Rough figures, taken from calculations and perturbed at random

## monoclinic HfO2 (P21/c), Ca on Hf's site next to Sc on Hf's site
approximate HSE06 results
remark: the host may rearrange around Ca_Hf–Sc_Hf(0); the host may rearrange around Ca_Hf(0)
binding energy (positive if they attract) (Ca_Hf(0) + Sc_Hf(0) → Ca_Hf–Sc_Hf(0)): 0.78 eV